Compound & Theory & Remark & Result \\
\hline
PbTiO3/PbHf0.5Ti0.5O3 on CaHf0.75Ge0.25O3(001) & an ML model of a dielectric-dependent hybrid + SOC & this method failed a lab check & conduction-band edge of PbHf$_{0.5}$Ti$_{0.5}$O$_{3}$ above that of PbTiO$_{3}$ 0.68 eV \\
junction between BaHf$_{0.75}$Ti$_{0.25}$O$_{3}$ and LaScO$_{3}$ (substrate: LaScO$_{3}$(001)) & an ML model of a dielectric-dependent hybrid + SOC & this method failed a lab check & conduction-band edge of LaScO$_{3}$ above that of BaHf$_{0.75}$Ti$_{0.25}$O$_{3}$ 1.81 eV \\
LaGaO3/K0.5Ag0.5NbO3 on Ca0.5Pb0.5SnO3(001) & an ML model of a dielectric-dependent hybrid + SOC & this method failed a lab check & conduction-band edge of K$_{0.5}$Ag$_{0.5}$NbO$_{3}$ above that of LaGaO$_{3}$ -2.41 eV \\
junction between BaHf$_{0.25}$Ti$_{0.75}$O$_{3}$ and LaScO$_{3}$ (substrate: PbZrO$_{3}$(001)) & an ML model of a dielectric-dependent hybrid + SOC & this method failed a lab check & conduction-band edge of LaScO$_{3}$ above that of BaHf$_{0.25}$Ti$_{0.75}$O$_{3}$ 2.57 eV \\